Neural-network predictions for known or invented materials (not calculations):

MgGeO3 (space group R-3), Ti on Mg's site; ML-HSE (remark: further charges may be stable); transition level above valence band (+1/0): 4.60 eV
orthorhombic germanium(IV) sulfide (space group Pbca), vacant S site; ML-r²SCAN with HSE06 band edges (remark: further charges may be stable); transition level above valence band (+1/0): 0.64 eV
monoclinic Li2YSiN3 (space group Pm), F-on-Si substitution; ML-DD-RSH-CAM (remark: further charges may be stable); transition level above valence band (+1/0): 2.08 eV
zircon (ZrSiO4), P-on-Si substitution; ML-r²SCAN with HSE06 band edges (remark: further charges may be stable); transition level above valence band (+1/0): 5.50 eV
monoclinic stannic selenite (space group P21/c), N-on-O substitution; ML-r²SCAN with HSE06 band edges (remark: further charges may be stable); transition level above valence band (+1/0): 1.56 eV
triclinic calcium tin oxide (space group P-1), Al-on-Sn substitution; ML-r²SCAN with HSE06 band edges (remark: further charges may be stable); transition level above valence band (+1/0): 1.18 eV
orthorhombic HgCd2SeS2 (space group Cmc21), In-on-Cd substitution; ML-r²SCAN+rVV10 with HSE06 band edges (remark: further charges may be stable); transition level above valence band (+1/0): 1.37 eV
cubic lanthanum(III) oxide (space group Ia-3), interstitial O; ML-DD-RSH-CAM (remark: further charges may be stable); transition level above valence band (+1/0): 1.37 eV
monoclinic Sr2Zn2O2SeTe (space group P21), F-on-O substitution; ML-r²SCAN with HSE06 band edges (remark: further charges may be stable); transition level above valence band (+1/0): 2.63 eV
tetragonal GaAlP2 (space group P-4m2), vacant P site; ML-r²SCAN+rVV10 with HSE06 band edges (remark: further charges may be stable); transition level above valence band (+1/0): 1.45 eV
tetragonal GaInP2 (space group I-42d), P antisite on the In site; ML-r²SCAN with HSE06 band edges (remark: further charges may be stable); transition level above valence band (+1/0): 1.13 eV
orthorhombic In3GaO6 (space group Cmc21), In antisite on the Ga site; ML-DD-RSH-CAM (remark: further charges may be stable); transition level above valence band (+1/0): 1.20 eV
CaMgTe2 (space group Fm-3m), interstitial Te; ML-HSE (remark: further charges may be stable); transition level above valence band (+1/0): 0.36 eV
cubic BaTaF7 (space group Pa-3), interstitial F; ML-HSE (remark: further charges may be stable); transition level above valence band (+1/0): 1.52 eV
monoclinic Cu2HgSiSe3S (space group Cm), Gd-on-Cu substitution; ML-r²SCAN with HSE06 band edges (remark: further charges may be stable; 4f levels left out); transition level above valence band (+1/0): 1.06 eV
rhombohedral Li4Ta3PaO12 (space group R3), vacant O site; ML-DD-RSH-CAM (remark: further charges may be stable); transition level above valence band (+1/0): 5.51 eV
CrSi2 (space group P6222), S on Si's site; ML-HSE (remark: further charges may be stable); transition level above valence band (+1/0): 0.63 eV
monoclinic Ag2HgSnSeS3 (space group Cm), In-on-Hg substitution; ML-r²SCAN+rVV10 with HSE06 band edges (remark: further charges may be stable); transition level above valence band (+1/0): 0.76 eV
Pb2P2S6 (space group P21/c), S vacancy; ML-r²SCAN with HSE06 band edges (remark: further charges may be stable); transition level above valence band (+1/0): 0.68 eV
orthorhombic Cd4SeS3 (space group Pmn21), Co-on-Cd substitution; ML-r²SCAN+rVV10 with HSE06 band edges (remark: further charges may be stable); transition level above valence band (+1/0): 0.24 eV
LiFeMo3O8 (space group P3m1), Mo vacancy; ML-r²SCAN with HSE06 band edges (remark: further charges may be stable); transition level above valence band (+1/0): 0.87 eV
cubic In4AsP3 (space group P-43m), H interstitial; ML-HSE (remark: further charges may be stable); transition level above valence band (+1/0): 1.11 eV
Mn7Si3O14 (space group P21), interstitial Mn; ML-HSE (remark: further charges may be stable); transition level above valence band (+1/0): 2.27 eV
orthorhombic InGa2N3 (space group Cmc21), S-on-N substitution; ML-HSE (remark: further charges may be stable); transition level above valence band (+1/0): 2.16 eV